Machine-learning estimates, not calculations

| compound | theory | remark | W_sep [J m⁻²] |
|---|---|---|---|
| tetragonal AgTaF6(001) on top of cubic KCl(100) | estimated r2SCAN+rVV10 | - | 0.54 |
| orthorhombic HfSi2(021) on top of tetragonal MnPd(110) | estimated r2SCAN+rVV10 | - | 3.18 |
| hexagonal ScB2(0001) on top of cubic Ge(111) | estimated r2SCAN+rVV10 | this method failed a lab check: work of separation | 2.87 |
| cubic Ge(110) on top of tetragonal AlGaAs2(100) [zincblende (110)] | estimated r2SCAN+rVV10 | - | 2.14 |
| orthorhombic TiSi(001) on top of rhombohedral RbLuS2(10-14) | estimated r2SCAN+rVV10 | this method failed a lab check: work of separation | 0.72 |
| tetragonal Hf2Si(001) on top of cubic Sc3InN(100) | estimated r2SCAN+rVV10 | - | 3.28 |
| lithiophosphate-structured Li3PO4(110) with a Pd(111) overlayer | estimated r2SCAN+rVV10 | this method failed a lab check: a work of adhesion's change between two substrates | 0.68 |
| P3121 GaAsO4(01-12) on I41/a HfGeO4(001) | estimated r2SCAN+rVV10 | - | 1.24 |
| chalcopyrite ZnSnSb2(110) on top of orthorhombic Rb2ZnCl4(010) | estimated r2SCAN+rVV10 | - | 0.32 |
| α-Mg3Sb2(10-11) on top of tetragonal Ag4SiO4(111) | estimated r2SCAN+rVV10 | - | 1.53 |
| cubic SrTe(100) on top of tetragonal HgCdTe2(001) [zincblende (100)] | estimated r2SCAN+rVV10 | - | 0.51 |
| cubic CuI(110) on top of cubic InAs(100) | estimated r2SCAN+rVV10 | - | 0.25 |
| orthorhombic Nb2B3(010) on top of rhombohedral RbLuO2(0001) | estimated r2SCAN+rVV10 | this method failed a lab check: work of separation | 0.35 |
| TiSi2(021) (Cmcm) on top of B2 TiRe(100) | estimated r2SCAN+rVV10 | - | 5.41 |
| cubic YbHg(110) on top of half-Heusler HoNiSb(110) | estimated r2SCAN+rVV10 | this method failed a lab check: work of separation | 1.89 |
| trigonal TiTe2(0001) on top of rhombohedral Y2C(0001) | estimated r2SCAN+rVV10 | - | 2.49 |
| orthorhombic perovskite-structured NaTaO3(001) with a K(110) overlayer | estimated r2SCAN+rVV10 | this method failed a lab check: a work of adhesion's change between two substrates | 0.77 |
| monoclinic Pt5Se4(001) on top of cubic CaTe(100) | estimated r2SCAN+rVV10 | this method failed a lab check: work of separation | 0.84 |
| CsCl-type LiTl(110) on top of rhombohedral Ni3Se2(01-12) | estimated r2SCAN+rVV10 | - | 1.37 |
| tetragonal AgGaS2(110) on top of delafossite CuCrO2(1-102) | estimated r2SCAN+rVV10 | - | 0.79 |
| B-type pentoxide-structured Nb2O5(100) with a Tl(0001) overlayer | estimated r2SCAN+rVV10 | this method failed a lab check: a work of adhesion's change between two substrates | 0.55 |
| β-NaN3(11-20) on top of tetragonal Ca2ZnN2(110) | estimated r2SCAN+rVV10 | - | 0.36 |
| monoclinic BiSe2(100) on top of tetragonal Ba2ZrO4(001) | estimated r2SCAN+rVV10 | - | 0.77 |
| orthorhombic YSi(111) on top of perovskite PrScO3(100) | estimated r2SCAN+rVV10 | this method failed a lab check: work of separation | 1.39 |
| MoSi2-type TaNi2(001) on top of zircon-type TbVO4(110) | estimated r2SCAN+rVV10 | this method failed a lab check: work of separation | 1.64 |
| Fd-3m Co3O4(110) on P-43m Cu3NbSe4(110) | estimated r2SCAN+rVV10 | - | 1.4 |
| antifluorite K2Te(111) on top of Ruddlesden-Popper Ba2ZrS4(001) | estimated r2SCAN+rVV10 | - | 0.36 |
| FeB-type ZrGe(110) on top of orthorhombic PtSi(101) | estimated r2SCAN+rVV10 | - | 2.6 |
| orthorhombic Co2Si(101) on top of rhombohedral MoS2(0001) | estimated r2SCAN+rVV10 | this method failed a lab check: work of separation | 1.66 |
| fluorite-structured NiSi2(110) with an Al(001) overlayer | estimated r2SCAN+rVV10 | this method has passed no lab check, and failed one on pairs that react | 2.09 |
| rhombohedral Bi(01-12) on top of cubic BaSnO3(100) | estimated r2SCAN+rVV10 | this method failed a lab check: work of separation | 0.71 |
| I4/mmm Pa(110) on Pbcn Mo2C(010) | estimated r2SCAN+rVV10 | - | 4.86 |